crystal  space group  case  theory  remark  result
Na0.5Ag0.5NbO3/BaSn0.25Ge0.75O3 heterojunction, (001) orientation, at the in-plane lattice constant of SrTiO3  -  -  an ML model of a dielectric-dependent hybrid with spin–orbit coupling  this method failed a lab check  barrier height for holes going from Na0.5Ag0.5NbO3 to BaSn0.25Ge0.75O3 0.62 eV
Sn12PtO11  P31c, No. 159  -  ML-r²SCAN+rVV10  -  E_f -1.28 eV atom⁻¹
In0.125Al0.875N/Mg0.25Cd0.125Zn0.625O on Al0.1875Ga0.8125N(0001)  -  -  ML-HSE06 with spin–orbit coupling  this method failed a lab check  barrier height for holes going from In0.125Al0.875N to Mg0.25Cd0.125Zn0.625O -0.38 eV
Ga7Te10 (01-12) (R32) grown on SnNb2O6 (11-1) (C2/c)  -  -  ML-r²SCAN+rVV10 with HSE06 band edges  -  barrier height for holes going from Ga7Te10 to SnNb2O6 1.26 eV
MgTe2 (110) (Pa-3) on a ZnO (0001)A (P63mc) substrate  -  -  ML-r²SCAN+rVV10  this method failed a lab check  work of separation 1.53 J/m^2
Bi2O2S  I4/mmm  Bi and S on each other's sites, charge: 0  ML-r2SCAN  -  ΔE for site exchange of a nearby atom pair 4.68 eV
amorphous Fe50Zr36Ge14  -  -  ML-r2SCAN  a learned potential made the glass; the modulus is about 15% above a fully relaxed glass's  elastic modulus 105 GPa
HfPtSi  I4/mmm, No. 139  one platinum and one silicon atom with their lattice sites swapped, charge: 0  ML-r2SCAN  -  ΔE for site exchange of a nearby atom pair 2.28 eV
La (001) on monoclinic tungsten trioxide-type WO3 (010)  -  -  ML-r²SCAN+rVV10 with HSE06 band edges  -  Schottky barrier Φ_n -0.03 eV
niobium(II) oxide (NbO)  Pm-3m, No. 221  (310) slab  ML-r2SCAN  -  OOH adsorption energy (r2SCAN) 1.85 eV
Mg2Au/GaN (0001) interface  -  -  ML-r²SCAN with HSE06 band edges  this method failed a lab check  Schottky barrier Φ_n 1.13 eV
Ba4Ge5C5N16  Cc, No. 9  temperature: 300  ML-r2SCAN  -  average lattice thermal conductivity κ_L at 300 K without isotope scattering (Boltzmann transport equation, r2SCAN) 1.09 W m-1 K-1
Al5As3Se3  P31m, No. 157  (10-11) slab  ML-r2SCAN  -  surface energy γ 0.75 J/m^2
CuZn(110) on CaWO4(112) (scheelite structure)  -  -  ML-r²SCAN+rVV10 with HSE06 band edges  -  Schottky barrier Φ_n 1.34 eV
Sr2TaN3  Cmc21, No. 36  -  ML-HSE06  -  estimated band gap E_g 3.38 eV
NbPt2/InGaAs2 (001) interface  -  -  ML-r²SCAN with HSE06 band edges  this method failed a lab check  Schottky barrier Φ_n -0.01 eV
Rh (001) on orthorhombic perovskite-type NaTaO3 (120)  -  -  ML-r²SCAN+rVV10 with HSE06 band edges  -  Schottky barrier Φ_n 0.75 eV
CaMn4Sn6  P-3m1, No. 164  -  ML-r2SCAN  -  ħω_p 3.11 eV
GdZn3N3  P63/mmc, No. 194  -  ML-r2SCAN  -  elastic shear modulus 89 GPa
amorphous 47.9TiO2-29.4SiO2-14.7Al2O3-8B2O3 (mol%)  -  -  ML-r²SCAN with HSE06's shift  a learned potential made the glass; this method failed a lab check  estimated Tauc band gap 4.38 eV
Sc2In  R3m, No. 160  -  ML-r2SCAN  -  ħω_p 2.19 eV
DyTaN2S  P3m1, No. 156  (11-20) slab  ML-r2SCAN  -  surface energy γ 1.42 J/m^2
Mo2Re  P-3m1, No. 164  (0001) slab  ML-r2SCAN  -  surface energy γ 3.13 J/m^2
Rb3NaCr2O8  P-3m1  (10-10) surface, from the bulk band edges  ML-r2SCAN  -  ionization potential (IP) 5.75 eV
LaRh2 (110) (Fd-3m) on top of MgF2 (100) (P42/mnm)  -  -  ML-r²SCAN+rVV10 with HSE06 band edges  this method failed a lab check  Schottky barrier Φ_n 2.30 eV
molybdic oxide (MoO3)  Pna21, No. 33  point defect O_i  ML-HSE06  further charges may be stable  charge-state transition level (1+/0) referenced to the VBM 1.84 eV
trigermanium tetranitride (Ge3N4)  P63/m, No. 176  point defect Al_Ge  ML-r²SCAN with HSE06 band edges  further charges may be stable  charge-state transition level (0/1-) referenced to the VBM 0.94 eV
In3Sn3SbN2  Ima2  (201) surface  ML-r2SCAN  -  vacuum work function 4.23 eV
CaMgGe2O6  C2/c  N on O's site  ML-HSE06  further charges may be stable  charge-state transition level (0/1-) referenced to the VBM 2.02 eV
amorphous 90.2HfO2-3.6Y2O3-6.2SiO2 (mol%)  -  -  ML-r²SCAN with HSE06's shift  a learned potential made the glass; this method failed a lab check  estimated Tauc band gap 5.54 eV
PbBiO3  R-3, No. 148  -  ML-r2SCAN  -  electron effective mass 0.78 m_e
V4C3S2  P-3m1, No. 164  -  ML-r2SCAN  -  bulk modulus B_0 78 GPa